# A fitted model's guesses for possibly hypothetical materials (not calculations)

strontium nickel phosphide SrNi₄P₂ in Cmmm by ML-GGA-PBEsol → bulk resistivity at room temperature 24.7 uOhm cm
Y-In-Pt compound YIn₄Pt in Pmma by ML-r²SCAN → ωp 3.86 eV
CuZn (110)/TiO₂ (110) (rutile structure) interface by ML-r²SCAN+rVV10 (remark: this method failed a lab check) → separation work 1.07 J m⁻²
Ti₃Sb₃Te₄AsIr in Immm by ML-r²SCAN → predicted band gap 0.00 eV